Values estimated by a neural network for known or invented materials (not first-principles results):

compound & space group & system & theory & remark & result \\
\hline
amorphous B$_{22}$La$_{42}$N$_{36}$ (2.856 g/cm3) & - & - & ML-r2SCAN & a learned potential made the glass & low-frequency dielectric constant 18.3 \\
ScYAl2O6 & Pna21 & - & ML-r2SCAN & - & electronic contribution to the dielectric constant from r2SCAN 3.79 \\
amorphous As$_{13}$Ge$_{20}$S$_{16}$Te$_{51}$ & - & - & ML-r2SCAN+D3 & a learned potential made the glass & predicted band gap excluding tail states 1.12 eV \\
NaLiTe & Pnma & Na and Li on each other's sites, charge: 0 & ML-r2SCAN & - & defect formation energy E$_{form}$ of a closely spaced antisite pair 0.52 eV \\
Fd-3m CoCr2O4(111) on Fddd BaAu2P4(011) & - & - & ML-r2SCAN+rVV10 with HSE06 band edges & - & valence-band offset (CoCr$_2$O$_4$ minus BaAu$_2$P$_4$) -1.66 eV \\
β-Al$_{1.5}$Ga$_{0.5}$O$_3$/β-Al$_{0.75}$Ga$_{1.25}$O$_3$ interface grown on β-Ga$_2$O$_3$(001) & - & - & an ML model of a dielectric-dependent hybrid+SOC & this method failed a lab check & conduction-band offset (β-Al$_{0.75}$Ga$_{1.25}$O$_3$ minus β-Al$_{1.5}$Ga$_{0.5}$O$_3$) -0.64 eV \\
film of Rh$_3$Si on a-ZrO$_2$ & - & - & ML-r2SCAN & a learned potential made the glass; this method failed a lab check & effective work function 4.57 eV \\
(100)-oriented SnY$_2$Se$_2$S$_2$ surface & Cm & - & ML-r2SCAN & - & surface energy γ 0.28 J/m² \\
Ba3La2Bi7 & P2/m & (11-3) surface & ML-r2SCAN+rVV10 & - & surface energy γ 0.61 J/m² \\
C$_{11}$H$_{16}$Sr$_5$ & P$\bar{1}$ & - & ML-r2SCAN+rVV10 & - & ΔH$_f$ -0.33 eV atom⁻¹ \\
Cmcm CaSO4(001) on Pnma YCuS2(100), fit 2 & - & - & ML-r2SCAN+rVV10 with HSE06 band edges & - & valence-band offset (CaSO$_4$ minus YCuS$_2$) -3.11 eV \\
MgSc$_4$Ag$_2$Se$_6$ & P$\bar{3}$m1 & - & ML-r2SCAN, quasi-harmonic to first order & - & mean linear thermal expansion coefficient at 300 K from r2SCAN 17.8 ppm/K \\